About these data: all values are estimated by a machine-learned model of the named method and are neither calculated nor measured. Some random noise has been added.

Evaluating the relaxed separation work (lower of the values for leaving the impurity on the film or on the substrate) for a layer of Pt(111) on a substrate of Al2O3(11-20) (corundum structure) with Cr at 5.6 atoms per nm² sandwiched between them (remark: not checked against measurements) with ML-predicted r2SCAN gives about 0.8 J/m2.
Turning to α-MoB-type MoB(112) coated with RuAl(110), with B at 2.6 atoms per nm² at the boundary (remark: not checked against measurements), the ML-predicted r2SCAN relaxed work of separation (cost per unit area of detaching the film, with the impurity on the more favourable face) amounts to 3.80 J/m².
The separation energy per unit area (after relaxation, impurity kept on the side that minimizes the energy) obtained with ML-predicted r2SCAN for Pd(111) on BaO-ended BaSnO3(001) (cubic perovskite structure) with S at a coverage of 0.20 ML where the two meet (remark: not checked against measurements) is 0.4 J/m2.
With ML-predicted r2SCAN+rVV10, the relaxed work of separation for an interface holding O at an areal density of 8.2 nm^-2 between Bi(0001) and anti-anatase-type Mo2N(100) (remark: this method has passed no lab check, and failed one on pairs that react) is 0.4 J/m².
If you need the work of separation (relaxed separated slabs minus the joined interface, per unit area, with the impurity on its preferred side) for Al-ended 211 MAX-type Nb2AlC(0001) covered first with an amount of H equivalent to 1.00 ML and then with Au(001) (remark: not checked against measurements), ML-predicted r2SCAN gives about 1.2 J/m².
The ML-predicted r2SCAN functional places the relaxed work of separation for the Cr(110)/La2O3(0001) (A-type sesquioxide structure) stack with 4.7 atoms/nm² of Cl between the layers (remark: not checked against measurements) at 0.6 J/m2.
At the ML-predicted r2SCAN level, the work of separation for an interface holding N at 1/2 monolayer coverage between CuAu(101) and B-ended aluminium diboride-type NbB2(0001) (remark: not checked against measurements) is 0.1 J/m2.
In the case of the interface between Cu(001) and α-MoB-type MoB(112) containing Mg at 10.4 atoms per nm² (remark: not checked against measurements), the relaxed separation energy per unit area from ML-predicted r2SCAN is about 2.2 J/m².
The entry for TiN(001) on HfO2(101) (tetragonal zirconia structure) with 4.5 atoms of S per square nanometre trapped beneath the film (remark: not checked against measurements) records the ML-predicted r2SCAN work of separation after relaxation as 0.2 J/m2.
If ML-predicted r2SCAN+rVV10 is used for Ca(111) on TaN-ended Ta2N(-12-11) (ε-Fe2N structure) with 1.50 ML of Cr where the two meet (remark: this method has passed no lab check, and failed one on pairs that react), the resulting relaxed adhesion energy (work per area to split the interface, minimized over which surface keeps the impurity) is about 2.3 J/m².
For a system consisting of the interface between Re(0001) and CrB-type VB(111) containing F at an areal density of 10.5 nm^-2 (remark: this method has passed no lab check, and failed one on pairs that react), the ML-predicted r2SCAN+rVV10 relaxed adhesion energy (work per area to split the interface, minimized over which surface keeps the impurity) is 1.1 J/m2.
With ML-predicted r2SCAN, the relaxed film-substrate work of separation for the Mo(110)/rock salt-type ZrN(110) interface after the addition of 0.83 ML of F (remark: not checked against measurements) is 0.2 J/m2.
